Estimates, from a fitted model

For each compound: ML-estimated band gap [eV]; ML-estimated melting point [kelvin]; ML-estimated Young's modulus [GPa]
Tl2Hg3Se3.96S0.04: 1.56 765 28.7
InGaCuS3.29Mo0.21: 1.83 1219 67
ZnCu2Sn0.43Ge0.57S4: 1.82 1274 85
Gd0.06Eu0.94B3O6: 3.39 1389 154
Fe2As0.25V0.75ClO4: 1.84 1431 80
RuSi1.94Ge0.06: 0.80 1805 273
Cs0.95K0.05Te: 1.60 938 21.0
CsMgAsS4: 2.71 897 24.6
KSnTaS5: 1.66 1112 38.2
Si16Ni32O65: 4.53 1986 234
BaO0.1S1.9: 2.53 1324 40.8
Pt0.98Fe0.02O: 1.00 1537 128
K4BiAs3S7: 1.61 852 26.9
BiP0.92V0.08O4: 3.27 1240 92
SrMo0.96W0.04O4 (P2/c, monoclinic): 4.19 1687 83
CrSi0.4Ge0.6Te: 0.50 1118 74
Bi0.1Sb1.9Se2.73S0.27: 1.11 828 36.0
BaAg2Ge0.2Ti0.8S4: 1.73 1219 46.1
K3Cr2As3S12: 1.43 826 28.6
Sr2InRuS6: 1.21 1303 63
BeSiAg2S4: 3.54 1215 68
HoBiO3: 2.92 1692 115
Fe2Si0.9Sn0.1Se4: 0.75 1177 55
LiHg1.5Zn0.5IO2 (P6222, hexagonal): 2.71 970 39.1